Estimated by a model fitted to DFT

Crystal; Theory; Remark; Work of separation [J/m2]
film of fcc Au(111) on SiO₂(100) (P4₁2₁2); ML-predicted r²SCAN+rVV10; this method failed a lab check: work of separation; 1.46
Ba(110) on VB(111) (CrB structure); ML-predicted r²SCAN+rVV10; this method has passed no lab check, and failed one on pairs that react; 2.07
film of orthorhombic NbB(010) on orthorhombic GeS(100); ML-predicted r²SCAN+rVV10; this method failed a lab check: work of separation; 2.67
film of TaN(101̄0) (P6̄m2) on cubic LaCd(110); ML-predicted r²SCAN+rVV10; -; 2.24
R-3m Ti5Al2C3(0001) on R-3m Ba2NF(0001); ML-predicted r²SCAN+rVV10; this method failed a lab check: work of separation; 1.55
film of cubic Pd₁₃Te₃(100) on cubic BaO(100); ML-predicted r²SCAN+rVV10; this method failed a lab check: work of separation; 1.09
P6/mmm BaAg5(0001) on P4/mmm FePt(001); ML-predicted r²SCAN+rVV10; -; 2.66
film of hexagonal Be(101̄1) on orthorhombic BaPd(111); ML-predicted r²SCAN+rVV10; -; 2.07
film of cubic RhSi(100) on hexagonal Hf₂S(101̄2); ML-predicted r²SCAN+rVV10; -; 3.45
I41/amd Mo2N(001) on Fm-3m SrO(100); ML-predicted r²SCAN+rVV10; this method failed a lab check: work of separation; 0.79
R-3m SrSn2As2(0001) on Fm-3m HfO2(111); ML-predicted r²SCAN+rVV10; this method failed a lab check: work of separation; 0.31
film of fluorite-type NiSi₂(110) on tetragonal BaMoO₄(001); ML-predicted r²SCAN+rVV10; this method failed a lab check: work of separation; 0.47
film of orthorhombic Na₂PtO₂(001) on cubic YNiBi(100); ML-predicted r²SCAN+rVV10; -; 1.17
film of fcc Cu(111) on tetragonal CuAlSe₂(110); ML-predicted r²SCAN+rVV10; this method failed a lab check: work of separation; 1.35
film of palmierite-type Sr₃V₂O₈(011̄2) on hexagonal CaP(101̄0); ML-predicted r²SCAN+rVV10; -; 1.37
film of TiSi₂(010) (Fddd) on L12 CuAu₃(111); ML-predicted r²SCAN+rVV10; -; 2.89
Fm-3m Na2Te(110) on Pm-3m SrZrO3(110); ML-predicted r²SCAN+rVV10; -; 0.92
film of tetragonal CuGaTe₂(110) on orthorhombic BaMgF₄(010); ML-predicted r²SCAN+rVV10; -; 0.38
film of tetragonal TaO₂(110) on rhombohedral SrSn₂As₂(0001); ML-predicted r²SCAN+rVV10; -; 0.6
Pm-3m YAg(100) on R-3m NaHoS2(10-14); ML-predicted r²SCAN+rVV10; this method failed a lab check: work of separation; 1.54
film of hcp Er(0001) on tetragonal FeNi(100); ML-predicted r²SCAN+rVV10; -; 3.9
film of tetragonal HfO₂(100) on rhombohedral Ge₄As₂Te₇(0001); ML-predicted r²SCAN+rVV10; -; 0.54
film of trigonal SiTe₂(011̄1) on kagome CoSn(202̄1); ML-predicted r²SCAN+rVV10; -; 1.43
film of rhombohedral CuFeO₂(011̄2) on hexagonal InGaO₃(112̄0); ML-predicted r²SCAN+rVV10; -; 1.2
film of hexagonal Pt₂Si₃(101̄0) on hexagonal Ru(0001); ML-predicted r²SCAN+rVV10; -; 3.58
film of α-W(110) on β-CdUO₄(010); ML-predicted r²SCAN+rVV10; this method failed a lab check: work of separation; 2.1
P63/mmc Zr(0001) on I4/mcm Co2B(211); ML-predicted r²SCAN+rVV10; -; 4.78
film of tetragonal MoO₂(100) on orthorhombic Ca₂Sn(001); ML-predicted r²SCAN+rVV10; this method failed a lab check: work of separation; 1.7
film of tetragonal Pt₃Ge(112) on cubic AlAs(110); ML-predicted r²SCAN+rVV10; this method failed a lab check: work of separation; 1.98
film of orthorhombic RbO(011) on α-CdP₂(100); ML-predicted r²SCAN+rVV10; -; 0.36
film of hexagonal Pt₂Ge(112̄1) on cubic BaMoO₃(111); ML-predicted r²SCAN+rVV10; -; 3.1
film of cubic HfC(100) on β′-TaRu(110); ML-predicted r²SCAN+rVV10; -; 3.92